Within ML-r2SCAN+rVV10 with HSE06 band edges, monolayer SnSe on Sn(101) (remark: this method failed a lab check) is found to have an n-type barrier height of 0.7 eV.
a Pb (111) contact to ML WSi2N4 was studied in ML-r2SCAN+rVV10 with HSE06 band edges (remark: this method failed a lab check), where its n-type barrier height equals 0.6 eV.
Within ML-r2SCAN+rVV10 with HSE06 band edges, a Hf (0001) contact to ML BiOI (remark: this method failed a lab check) is found to have an n-type barrier height of -0.7 eV.
a ZrSiS contact to ML WSe2 was studied in ML-r2SCAN+rVV10 with HSE06 band edges (remark: this method failed a lab check), where its n-type barrier height equals 1.4 eV.
an IrO2 (110) contact to ML ZrNCl was studied in ML-r2SCAN+rVV10 with HSE06 band edges (remark: this method failed a lab check), where its n-type barrier height equals 1.2 eV.
Within ML-r2SCAN+rVV10 with HSE06 band edges, monolayer TiS3 on Ru(0001) (remark: this method failed a lab check) is found to have an n-type barrier height of 0.1 eV.
Within ML-r2SCAN+rVV10 with HSE06 band edges, monolayer ZrSe3 on Cd(0001) (remark: this method failed a lab check) is found to have an n-type barrier height of 0.4 eV.
Within ML-r2SCAN+rVV10 with HSE06 band edges, a MoSi2 (110) contact to ML MoSSe (Se side down) (remark: this method failed a lab check) is found to have an n-type barrier height of 0.7 eV.
Within ML-r2SCAN+rVV10 with HSE06 band edges, a MoSi2 (110) contact to ML HfSe2 (remark: this method failed a lab check) is found to have an n-type barrier height of 0.2 eV.
Within ML-r2SCAN+rVV10 with HSE06 band edges, a Ta (111) contact to ML ZrS2 (remark: this method failed a lab check) is found to have an n-type barrier height of 0.6 eV.
monolayer SnS2 on As(01-12) was studied in ML-r2SCAN+rVV10 with HSE06 band edges (remark: this method failed a lab check), where its n-type barrier height equals 0.2 eV.
an Ag (111) contact to ML WSi2N4 was studied in ML-r2SCAN+rVV10 with HSE06 band edges (remark: this method failed a lab check), where its n-type barrier height equals 0.7 eV.
a Tl (0001) contact to ML MoSSe (Se side down) was studied in ML-r2SCAN+rVV10 with HSE06 band edges (remark: this method failed a lab check), where its n-type barrier height equals 0.5 eV.
Within ML-r2SCAN+rVV10 with HSE06 band edges, a Mo (100) contact to ML antimonene (remark: this method failed a lab check) is found to have an n-type barrier height of 1.1 eV.
Within ML-r2SCAN+rVV10 with HSE06 band edges, a ZrSiTe contact to ML SnO (remark: this method failed a lab check) is found to have an n-type barrier height of 2.2 eV.
Within ML-r2SCAN+rVV10 with HSE06 band edges, a Cr (110) contact to ML Sb2Te3 (remark: this method failed a lab check) is found to have an n-type barrier height of -0.2 eV.